GdBiTe3 (R-3m), temperature: 300; ML-DFT-r2SCAN; average lattice thermal conductivity κ$_{L}$ at 300 K without isotope scattering (Boltzmann transport equation, r2SCAN) 1.8 W m-1 K-1
Th$_{2}$PaAgAs$_{2}$ (P-3m1), (01-11) facet; ML-r2SCAN+rVV10; electron work function 3.3 eV
Rb$_{3}$PtH$_{5}$ (C2/m); ML-DFT-r2SCAN; conduction-band effective mass 0.9 m_0
InGaSb (50% In)/InAs, coherently strained to (001)-oriented Al$_{0.375}$Ga$_{0.625}$Sb; ML-HSE06 with spin–orbit coupling (remark: this method failed a lab check); barrier height for electrons going from In$_{0.5}$Ga$_{0.5}$Sb to InAs -0.8 eV
NaLaSe$_{2}$ (I4$_{1}$/amd); ML-r2SCAN+rVV10 (remark: without LO-TO splitting); top zone-centre optical mode 174 cm-1
CaCO$_{3}$(10−14)–Ag(001) interface; ML-r2SCAN+rVV10 (remark: this method failed a lab check); ideal work of separation 0.5 J/m^2
Si$_{0.84}$Al$_{0.1}$Sc$_{0.06}$O$_{x}$N$_{y}$ glass (N/(N+O) = 0.37); ML-DFT-r2SCAN (remark: a learned potential made the glass); predicted band gap (tail states included) 3.2 eV
Os(0001)–monolayer InSe interface; ML-r2SCAN+rVV10 with HSE06 band edges (remark: this method failed a lab check); n-type barrier height 0.7 eV
B$_{18}$Ca$_{74}$Si$_{8}$ glass; ML-DFT-r2SCAN (remark: a learned potential made the glass; the modulus is about 15% above a fully relaxed glass's); modulus of elasticity in tension 22 GPa
SrO2 (Pm), at 300 K; ML-DFT-r2SCAN; isotopically pure lattice thermal conductivity 4 W m-1 K-1
ZrTiO4 (C2/m), (010) surface, from the bulk band edges; ML-DFT-HSE06; VBM depth below vacuum 7.9 eV
SrSmGa3O7 (Cmm2); ML-r2SCAN, quasi-harmonic to first order; mean linear thermal expansion coefficient at 300 K from r2SCAN 8 ppm/K